ML-r2SCAN predicts that a single Mg ↔ Ta site swap in tetragonal MgTa2O6 [P4_2/mnm] (charge: 0) has a formation energy of a close antisite pair of 0.81 eV. ML-r2SCAN gives a single Pd ↔ La site swap in tetragonal LaPdBN [P4/nmm] (charge: 0) a formation energy of a close antisite pair of 5.95 eV. ML-r2SCAN gives a single Ir ↔ Ti site swap in rhombohedral Ti7Ir6 [R-3m] (charge: 0) a formation energy of a close antisite pair of 1.40 eV. ML-r2SCAN+rVV10 predicts that a single P ↔ Bi site swap in monoclinic PBi3 [C2/m] (charge: 0) has a formation energy of a close antisite pair of 0.25 eV. ML-r2SCAN gives Y and Pd on each other's sites in YZr2Pd9 [P4/mmm] (charge: 0) a formation energy of a close antisite pair of 2.82 eV. ML-r2SCAN gives B and Cu on each other's sites in CuBSe2 [I-42d] (charge: 0) a formation energy of a close antisite pair of 2.27 eV. ML-r2SCAN predicts that Cu and S on each other's sites in Cu28Ni4S21O3 [Cm] (charge: 0) has a formation energy of a close antisite pair of 1.85 eV. ML-r2SCAN predicts that a single Rh ↔ Ca site swap in tetragonal Ca2RhN2 [I4/mmm] (charge: 0) has a formation energy of a close antisite pair of 4.09 eV. ML-r2SCAN predicts that In and Cl on each other's sites in BiIn2O3ClF2 [Pbcm] (charge: 0) has a formation energy of a close antisite pair of 4.22 eV. ML-r2SCAN gives a single Al ↔ In site swap in orthorhombic InAlSe2 [Pmc2_1] (charge: 0) a formation energy of a close antisite pair of 1.52 eV. ML-r2SCAN predicts that a single Ru ↔ Ba site swap in rhombohedral Ba4RuS6 [R-3c] (charge: 0) has a formation energy of a close antisite pair of 3.36 eV. ML-r2SCAN predicts that a single Nb ↔ Pt site swap in orthorhombic NbPtCa [Pnma] (charge: 0) has a formation energy of a close antisite pair of 2.03 eV. ML-r2SCAN+rVV10 gives a single Zr ↔ Zn site swap in monoclinic Zr5ZnSb2 [C2] (charge: 0) a formation energy of a close antisite pair of 1.91 eV. ML-r2SCAN gives a single In ↔ Pt site swap in tetragonal Pt5InP [P4/mmm] (charge: 0) a formation energy of a close antisite pair of 2.70 eV. ML-r2SCAN gives a single Ca ↔ Sr site swap in orthorhombic SrCaGe2O6 [Pmn2_1] (charge: 0) a formation energy of a close antisite pair of -0.06 eV. ML-r2SCAN gives a single Cu ↔ Be site swap in orthorhombic La2CuBeS5 [Cmc2_1] (charge: 0) a formation energy of a close antisite pair of 0.00 eV. ML-r2SCAN+rVV10 predicts that a single P ↔ Se site swap in monoclinic P2Se3 [C2/m] (charge: 0) has a formation energy of a close antisite pair of 1.43 eV. ML-r2SCAN+rVV10 predicts that Sb and Se on each other's sites in Sb2Se3 [R-3m] (charge: 0) has a formation energy of a close antisite pair of 1.54 eV. ML-r2SCAN predicts that a single Hf ↔ Pa site swap in rhombohedral PaHfC2 [R-3m] (charge: 0) has a formation energy of a close antisite pair of -0.12 eV. ML-r2SCAN gives N and La on each other's sites in La2Zr3Ti3N10 [P212121] (charge: 0) a formation energy of a close antisite pair of 8.51 eV. ML-r2SCAN gives a single Sr ↔ W site swap in monoclinic Sr3WO6 [P2_1/c] (charge: 0) a formation energy of a close antisite pair of 4.89 eV. ML-r2SCAN predicts that a single Ca ↔ Ni site swap in monoclinic Ca3Ni4Zn2 [C2/m] (charge: 0) has a formation energy of a close antisite pair of 2.21 eV. ML-r2SCAN gives a single Mg ↔ Si site swap in tetragonal Mg4SiP8 [I4_1/a] (charge: 0) a formation energy of a close antisite pair of 2.13 eV. ML-r2SCAN predicts that a single Si ↔ Cr site swap in A15 Cr3Si (charge: 0) has a formation energy of a close antisite pair of 2.66 eV. ML-r2SCAN predicts that a single Cs ↔ La site swap in orthorhombic Cs5La [Cmmm] (charge: 0) has a formation energy of a close antisite pair of 0.04 eV. ML-r2SCAN+rVV10 gives a single Pt ↔ S site swap in trigonal PtS2 [P-3m1] (charge: 0) a formation energy of a close antisite pair of 3.56 eV. ML-r2SCAN gives Au and Ni on each other's sites in Au2NiGe [Fm-3m] (charge: 0) a formation energy of a close antisite pair of 0.19 eV. ML-r2SCAN predicts that Ni and Ga on each other's sites in Ga2Ni2O5 [Pna21] (charge: 0) has a formation energy of a close antisite pair of 0.80 eV. ML-r2SCAN gives Au and Ba on each other's sites in BaAu2In5 [C2/m] (charge: 0) a formation energy of a close antisite pair of 2.33 eV. ML-r2SCAN gives a single As ↔ Se site swap in cubic SeAs [Fm-3m] (charge: 0) a formation energy of a close antisite pair of 0.23 eV. ML-r2SCAN gives a single O ↔ Pr site swap in trigonal Sr3Pr4O9 [P-3m1] (charge: 0) a formation energy of a close antisite pair of 7.50 eV. ML-r2SCAN+U predicts that Bi and O on each other's sites in AcBiCr2O6 [R3] (charge: 0) has a formation energy of a close antisite pair of 7.97 eV.